Estimates, from a fitted model

For each compound: ML-estimated band gap [eV]; ML-estimated formation enthalpy [eV per atom]; ML-estimated bulk modulus [GPa]
BaCuSeF0.95Cl0.05, 2.98, -2.21, 58
CsReSO3, 3.03, -1.65, 17.9
Ge0.09Sn0.91S, 1.17, -0.49, 33.4
ZnLa2S4, 2.74, -2.04, 64
HfSe1.8S0.2, 1.16, -1.51, 37.1
Cu0.9Co0.1O2, 1.05, -0.44, 73
Nd2Mn2Te3As4Se8, 0.83, -0.74, 42.5
Co(SO3)3, 3.64, -1.40, 29.0
SeH3CCl3, 3.80, -0.28, 8.6
ZnSe0.3S0.7, 3.19, -1.00, 74
Sc2ZnO4 spinel, 5.06, -3.32, 173
Sc2Ag3AlSe6, 1.58, -1.05, 60
Rh0.134Ni0.536S2, 0.78, -0.37, 64
LaF0.1Br2.9, 5.35, -2.42, 31.2
Zn0.31Cd0.69O, 2.63, -1.45, 136
PbIr3.9Rh0.1S8, 0.80, -0.47, 123